| Compound | Space group | Functional | Remark | Result |
|---|---|---|---|---|
| hexagonal Al1 Fe1 La3 O12 Sc3 | P63/mmc | ML-r2SCAN+U | without LO-TO splitting | highest-frequency Γ mode without LO–TO splitting 813 cm-1 |
| single-layer Sb2Te3 in contact with PdBi2 | - | ML-r2SCAN+rVV10 with HSE06 band edges | this method failed a lab check | Schottky barrier height for electrons -0.3 eV |